Machine-learning estimates, not calculations

We ran ML-r2SCAN+rVV10 on hexagonal Ti(0001) deposited on tetragonal Hf3Ge2(100) and found that its work of separation is 3.99 J/m^2.
We ran ML-r2SCAN+rVV10 on tetragonal Ga2Te5(100) deposited on tetragonal Bi2O2Te(101) and found that its work of separation is 0.32 J/m^2.
When tetragonal Ir3Si(001) deposited on tetragonal SnO(001) is calculated with ML-r2SCAN+rVV10 (remark: this method failed a lab check: work of separation), the work of separation is 2.47 J/m^2.
We ran ML-r2SCAN+rVV10 on monoclinic Ga2O3(100) deposited on hexagonal SrCuAs(10-10) and found that its work of separation is 0.67 J/m^2.
We ran ML-r2SCAN+rVV10 on hexagonal YSi2(10-10) deposited on α-NdB3O6(10-1) (remark: this method failed a lab check: work of separation) and found that its work of separation is 0.44 J/m^2.
When the Mo-terminated Mo3Si(001) (A15 structure)–La(111) interface is calculated with ML-r2SCAN+rVV10 (remark: this method has passed no lab check, and failed one on pairs that react), the work of separation is 2.96 J/m^2.
When P63/mmc InSe(0001) on F-43m AlAs(110) is calculated with ML-r2SCAN+rVV10, the work of separation is 0.17 J/m^2.
When hexagonal InGaO3(0001) deposited on orthorhombic BaAu2P4(011) is calculated with ML-r2SCAN+rVV10, the work of separation is 1.27 J/m^2.
When tetragonal NbAs(001) deposited on cubic KBr(100) is calculated with ML-r2SCAN+rVV10 (remark: this method failed a lab check: work of separation), the work of separation is 0.61 J/m^2.
When cubic Rb2O(100) deposited on trigonal BaMg2Sb2(10-11) is calculated with ML-r2SCAN+rVV10, the work of separation is 0.28 J/m^2.
When monoclinic TiO(20-1) deposited on cubic CdSe(100) is calculated with ML-r2SCAN+rVV10 (remark: this method failed a lab check: work of separation), the work of separation is 1.47 J/m^2.
When rhombohedral MoB2(10-11) deposited on hexagonal Ru(0001) is calculated with ML-r2SCAN+rVV10, the work of separation is 5.08 J/m^2.
When cubic Nb3Ge(111) deposited on fcc Cu(111) is calculated with ML-r2SCAN+rVV10, the work of separation is 3.25 J/m^2.
When Pm-3m MgPd(110) on Fm-3m ErSb(100) is calculated with ML-r2SCAN+rVV10, the work of separation is 1.57 J/m^2.
When I4/mmm In(101) on Fm-3m Ni(100) is calculated with ML-r2SCAN+rVV10, the work of separation is 3.08 J/m^2.
We ran ML-r2SCAN+rVV10 on rhombohedral Ti2O3(11-20) deposited on orthorhombic V2MoO8(010) (remark: this method failed a lab check: work of separation) and found that its work of separation is 2.63 J/m^2.
We ran ML-r2SCAN+rVV10 on hexagonal CuScO2(10-10) deposited on hexagonal InN(11-20) and found that its work of separation is 0.85 J/m^2.
We ran ML-r2SCAN+rVV10 on Pm-3m NbO(110) on P4/mmm TiAlN2(001) [rock salt (100)] and found that its work of separation is 2.22 J/m^2.
When P-3m1 Ta2C(0001) on Pm-3m TmIn3(110) is calculated with ML-r2SCAN+rVV10, the work of separation is 3.11 J/m^2.
We ran ML-r2SCAN+rVV10 on rhombohedral NiS(02-21) deposited on cubic LaSb(100) and found that its work of separation is 1.34 J/m^2.
We ran ML-r2SCAN+rVV10 on trigonal MgI2(0001) deposited on orthorhombic Ag2BaSnSe4(010) and found that its work of separation is 0.19 J/m^2.
We ran ML-r2SCAN+rVV10 on I4/mcm Ta2B(001) on I-4 Zr3Te(100) and found that its work of separation is 3.36 J/m^2.
When Pnma Ca2Sn(100) on Pcca BiGaO3(100) is calculated with ML-r2SCAN+rVV10, the work of separation is 1.59 J/m^2.
We ran ML-r2SCAN+rVV10 on Fddd RuAl2(111) on Fm-3m CaO(100) and found that its work of separation is 1.36 J/m^2.